# Values estimated by a neural network

compound	space group	system	functional	surface energy γ [J/m2]
monoclinic potassium metaphosphate (KPO3)	P2_1/m	(013) slab	ML-r2SCAN+rVV10	0.35
cubic Cu2TiHf	F-43m	(210) slab	ML-r²SCAN	1.95